compound; symmetry; case; method; remark; result
2L-VWTe4; -; -; ML-r²SCAN+rVV10; this method failed a lab check; work of separation 0.357 J/m^2
Sr8In; I4/mmm; (105) surface; ML-DFT (r2SCAN); -; workfunction 2.68 eV
CdGa4As4S; P3m1; -; ML-DFT (r2SCAN); -; static dielectric constant κ 12.7
NbAs(103) (I41md)/K2S3(010) (Cmc21) interface; -; -; ML-r²SCAN+rVV10 with HSE06 band edges; this method failed a lab check; electron barrier height 0.91 eV
a-HfO2-SrO-Al2O3-Lu2O3 (29.9 mol% SrO, 14.4 mol% Al2O3 and 5.4 mol% Lu2O3, balance HfO2); -; -; ML-r²SCAN+rVV10; a learned potential made the glass; mass per unit volume 6.74 g/cc
HfB2 on a CdSe(000-1) substrate; -; -; ML-DFT (r2SCAN); -; interfacial energy 0.78 J/m^2
C18H16N4O2S; P1; -; ML-r²SCAN+rVV10; -; E_f -0.06 eV/atom
In4C4S7; P63/mmc; S and In on each other's sites, charge: 0; ML-DFT (r2SCAN); -; formation energy of a pair of neighbouring anti-site defects 2.65 eV
barium calcium gadolinium telluride (BaCaGd2Te4); I4/mmm; -; ML-r²SCAN+rVV10; -; compression modulus 48.7 GPa
IrOs/a-SiO2; -; -; ML-DFT (r2SCAN); a learned potential made the glass; rigid work of separation 0.70 J/m^2
rubidium selenide (Rb3Se5); P1; Br incorporated on the Se sublattice, in the growth limit that most favours this defect; ML-r²SCAN with HSE06 band edges; further charges may be stable; formation energy with the Fermi level at midgap 0.74 eV
Ba4GdMg2GeAu2; Pm-3m; -; ML-DFT (PBEsol); -; room-temperature resistivity 85 μΩ·cm
calcium chloride; Fm-3m; -; ML-r²SCAN and r²SCAN+rVV10; -; static dielectric constant κ 7.9
monolayer MoSSe (S side down) in contact with HfTe2; -; -; ML-r²SCAN+rVV10; -; unrelaxed W_sep 0.26 J/m^2
Pt with Zr in solid solution (450 K); -; -; ML-DFT (r2SCAN); -; free energy of solute segregation to grain boundaries -0.23 eV
SiC2N4(110) (Pn-3m)/Si2CN4(100) (Aea2) interface; -; -; ML-r²SCAN+rVV10 with HSE06 band edges; -; hole barrier from SiC2N4 into Si2CN4 0.07 eV